Estimated by a model fitted to DFT

Q: What does surrogate HSE06 give for P on In's site next to interstitial K in bixbyite In2O3?
A: The binding energy associated with P_In(0) + K_i(+1) → P_In–K_i(+1) is 0.59 eV.

Task: estimate the estimated HSE06 result for Si on the C sublattice immediately neighbouring one Cr atom in an interstitial position in diamond.
Answer: binding energy in the neutral charge state 0.79 eV

Task: estimate the ML-HSE06 result for O on N's site next to P on Ga's site in wurtzite GaN.
Answer: energy gain upon O_N(+1) + P_Ga(0) → O_N–P_Ga(+1) 0.97 eV

Task: estimate the ML-HSE06 result for the Be-on-Si substitution next to a single Ti atom replacing Si in β-Si3N4.
Answer: stabilization energy of the pair in Be_Si(-1) + Ti_Si(0) → Be_Si–Ti_Si(-1) 0.19 eV

Q: What does ML-HSE06 give for a complex of aluminum in place of one hafnium atom and a vacant hafnium site in polar orthorhombic HfO2?
A: The energy lowering upon pairing, Al_Hf(-1) + v_Hf(-1) → Al_Hf–v_Hf(-2) is 0.56 eV.

Q: What does ML-predicted HSE06 give for the nearest-neighbour configuration of a single Cl atom replacing O and one Ba atom in place of a host Zr atom in monoclinic ZrO2?
A: The binding energy of the pair in charge state +3 is 1.27 eV.

Q: What does ML-predicted HSE06 give for a Be_Si substitution next to O substituting for N in orthorhombic Si2N2O?
A: The charge-conserving binding energy for Be_Si(0) + O_N(+1) → Be_Si–O_N(+1) is 1.32 eV.

Task: estimate the ML-HSE06 result for the B_Ti-Li_i complex in anatase TiO2.
Answer: binding energy with pair and constituents neutral 3.42 eV

Task: estimate the estimated HSE06 result for interstitial nitrogen beside silicon substituting for germanium in diamond-cubic Ge.
Answer: complex binding energy, Si_Ge(0) + N_i(0) → Si_Ge–N_i(0) 0.49 eV

Task: estimate the ML-estimated HSE06 result for Ag on Si's site next to In on Si's site in silicon.
Answer: energy lowering upon pairing, Ag_Si(0) + In_Si(-1) → Ag_Si–In_Si(-1) 0.87 eV

Task: estimate the surrogate HSE06 result for the nearest-neighbour pair of a single C interstitial and K at an interstitial site in 4H-SiC.
Answer: binding energy (positive if they attract) (C_i(-2) + K_i(+1) → C_i–K_i(-1)) 2.01 eV

Task: estimate the estimated HSE06 result for a single Ag atom replacing Al with a single Si atom replacing Al as its nearest neighbour in sapphire (Al2O3).
Answer: complex binding energy with E_F at the valence band's top -0.21 eV

Task: estimate the estimated HSE06 result for P on the Ga sublattice adjacent to one Si atom in place of a host O atom in beta-Ga2O3 (C2/m).
Answer: binding energy with pair and constituents neutral 3.02 eV

Q: What does ML-estimated HSE06 give for substitutional As on the Al sublattice next to Li on the Al site in wurtzite AlN (P63mc)?
A: The energy lowering upon pairing, As_Al(+2) + Li_Al(-2) → As_Al–Li_Al(0) is 2.36 eV.

Task: estimate the surrogate HSE06 result for Mg in place of one Si atom next to an extra, interstitial O atom in alpha-quartz SiO2.
Answer: binding energy (positive if they attract) (Mg_Si(+1) + O_i(0) → Mg_Si–O_i(+1)) 2.7 eV

Task: estimate the ML-predicted HSE06 result for the C_O-Si_La complex in rhombohedral LaAlO3.
Answer: pair binding energy (C_O(-2) + Si_La(+1) → C_O–Si_La(-1)) 1.74 eV